Machine-learning estimates, not calculations

periclase (MgO), Be substituting for Mg paired with P on the Mg site
functional: ML-HSE06
remark: shallow levels aren't counted
ε(-1/-2) referenced to the valence band edge: 6.01 eV

cuprite Cu2O, Cl at an interstitial site in the first coordination shell of a single F interstitial
functional: ML-HSE06
pair binding energy (Cl_i(-1) + F_i(-1) → Cl_i–F_i(-2)): 0.09 eV

crystalline InGaZnO4, with Ga and Zn ordered in rows, Be_Ga-Hf_In pair
functional: ML-estimated HSE06
remark: shallow levels aren't counted
transition level above valence band (+2/+1): 0.01 eV

θ-Al2O3, single Al interstitial adjacent to the Nb_Al substitutional defect
functional: estimated HSE06
E_B (neutral): 2.45 eV

3C-SiC, interstitial Lu in charge state +3
functional: ML-HSE06
migration barrier: 2.81 eV

α-quartz SiO2 (P3221), vacancy of Si next to interstitial Be
functional: ML-estimated HSE06
binding energy (positive if they attract) (v_Si(-4) + Be_i(0) → v_Si–Be_i(-4)): 1.92 eV

h-BN (P63/mmc), complex of nitrogen substituting for boron and tantalum on the boron site
functional: ML-predicted HSE06
binding energy (Fermi level at mid-gap): 1.45 eV

ZrSiO4 (I41/amd), Nb on Si's site next to a vacancy of O
functional: ML-estimated HSE06
remark: shallow levels aren't counted
+3/+1 level relative to the VBM: 2.96 eV

monoclinic HfO2, Se_O bound to a nearest-neighbour O vacancy [+2]
functional: estimated r2SCAN
migration energy: 2.76 eV

GaSb (F-43m), W migration by the interstitial mechanism, zinc-blende, charge +2
functional: surrogate r2SCAN
diffusion barrier: 1 eV

wurtzite GaN, Hf_Ga-Mn_Ga complex
functional: ML-estimated HSE06
binding energy (positive if they attract) (between neutral defects): 2.22 eV

wurtzite ZnO, Li_Zn-C_i pair
functional: surrogate HSE06
binding energy for all-neutral constituents: 2.91 eV

zinc-blende InP (F-43m), Sc_In-H_i pair
functional: ML-estimated HSE06
binding energy at E_F = the conduction band's bottom: 0.25 eV

wurtzite AlN (P63mc), nearest-neighbour configuration of the Hf_Al substitutional defect and Sn at a site normally held by Al
functional: surrogate HSE06
binding energy (positive if they attract) (Hf_Al(0) + Sn_Al(-1) → Hf_Al–Sn_Al(-1)): 1.21 eV

YF3 (Pnma), vacancy-mediated Se diffusion, orthorhombic, on F's site, paired with a vacancy of F, charge 0
functional: surrogate r2SCAN
rate-limiting migration barrier: 1.54 eV

germanium, Ga at a site normally held by Ge immediately neighbouring Co at a site normally held by Ge
functional: ML-estimated HSE06
remark: shallow levels aren't counted
ε(0/-1) above the valence band maximum: 0.15 eV

fluorite CaF2, potassium interstitial beside nitrogen replacing a fluorine atom
functional: ML-predicted HSE06
complex binding energy for total charge +3: -0.62 eV

monoclinic ZrO2 (P21/c), nickel atom at an interstitial site beside a copper atom occupying a zirconium site
functional: ML-predicted HSE06
association energy for Cu_Zr(-1) + Ni_i(+2) → Cu_Zr–Ni_i(+1): 1.7 eV

Si2N2O (Cmc21), Ge migration by the interstitial mechanism, orthorhombic, charge -2
functional: ML-r2SCAN
rate-limiting migration barrier: 1.04 eV

zinc-blende GaP, Pt interstitial in the 0 charge state
functional: ML-r2SCAN
rate-limiting migration barrier: 0.67 eV

hcp Co, Hf on Co moving with a neighbouring V_Co
functional: ML-estimated r2SCAN
migration enthalpy: 1.1 eV

cubic Sc2O3, nearest-neighbor pair of an In_Sc substitution and In at a Sc site
functional: ML-predicted HSE06
binding energy for In_Sc(0) + In_Sc(+1) → In_Sc–In_Sc(+1): 0.08 eV

cubic Y2O3, one N atom in an interstitial position as a nearest neighbour of Ti occupying one Y site
functional: estimated HSE06
binding energy (positive if they attract) (between neutral defects): 2.27 eV

2H-WSe2 (P63/mmc), complex of C on the W site and Se on the W site
functional: ML-estimated HSE06
binding energy (positive if they attract) (Fermi level at the valence band's top): 0.21 eV